# Estimates from a network trained on simulations for real and hypothetical materials

- tetragonal TaO5P: ML-HSE06 estimated minimum direct band gap with spin-orbit coupling 5.83 eV